Every entry in this file is a machine-learned estimate of what the listed functional would return, not a calculated or measured result. Some random noise has been added.

With the ML-HSE06 functional, the binding energy (neutral pair relative to its separate neutral parts, positive if bound) for one W atom in an interstitial position paired with interstitial B at nearest-neighbour distance in Hf0.5Zr0.5O2 in hafnia's polar orthorhombic form, with Hf and Zr in alternate (001) planes works out to 0.34 eV.
According to ML-r2SCAN+rVV10, the work of separation for rock salt-type TiN(110) coated with Pd(111), with Si at a coverage of 0.85 ML at the boundary (remark: this method has passed no lab check, and failed one on pairs that react) equals about 3.4 J/m².
Based on ML-r2SCAN, the relaxed adhesion energy (work per area to split the interface, minimized over which surface keeps the impurity) for the Ta(110)/N-ended Ta2N(11-21) (ε-Fe2N structure) boundary decorated with Cl at a dose of 9.8e14 cm^-2 (remark: not checked against measurements) is estimated at about 0.0 J/m2.
What does ML-r2SCAN+rVV10 give for the relaxed work of separation (impurity left on the energetically preferred surface) of Pb(001) on LaB6(111) (calcium hexaboride structure) with H at a dose of 1.3e15 cm^-2 where the two meet (remark: this method has passed no lab check, and failed one on pairs that react)? 0.3 J/m².
What does ML-r2SCAN give for the work of separation after relaxation of a layer of Pd(111) on a substrate of delafossite-type PtCoO2(11-20) with N at an areal density of 3.5 nm^-2 sandwiched between them (remark: not checked against measurements)? about 2.0 J/m².
Here the binding energy of the added interstitial for Na at an interstitial site held at a monovacancy with two Mg substituted in its first shell in Ge (remark: all defects neutral) is given by ML-HSE06 as 1.6 eV.
The ML-HSE06 prediction for the total association energy (energy released when the vacancy and all dopants come together, all species neutral) of the vacancy-dopant cluster SnSeV in silicon is 3.89 eV.
The ML-HSE06 number for the pair dissociation energy (energy needed to split the neutral pair into isolated neutral defects) of SiGe, ordered as zinc blende (the real alloy is random) with the Sc interstitial sitting right next to a single Re atom replacing Ge is 2.3 eV.
